Machine-learning estimates, not calculations

Within estimated r²SCAN+rVV10, Fm-3m Au(111) on Pm-3m NbIr3(110) is found to have a work of separation of 3.45 J/m².

Within estimated r²SCAN+rVV10, ThTe (111) grown on Ti2GaC (0001) is found to have a work of separation of 2.73 J/m².

YSb (100) grown on CoF2 (100) was studied in estimated r²SCAN+rVV10 (remark: this method failed a lab check: work of separation), where its work of separation equals 1.19 J/m².

Within estimated r²SCAN+rVV10, bcc W (100) grown on fcc Co (111) is found to have a work of separation of 5.12 J/m².

Within estimated r²SCAN+rVV10, Ta2AlC (0001) grown on W2C (010) is found to have a work of separation of 5.71 J/m².

Within estimated r²SCAN+rVV10, C2/m CuAl(001) on F-43m NdPdBi(110) (remark: this method failed a lab check: work of separation) is found to have a work of separation of 2.05 J/m².

Within estimated r²SCAN+rVV10, TiO2 (110) (P4_2/mnm) grown on BaTiSi3O9 (0001) is found to have a work of separation of 1.63 J/m².

Within estimated r²SCAN+rVV10, CuAu (101) grown on Ta5B6 (010) is found to have a work of separation of 3.73 J/m².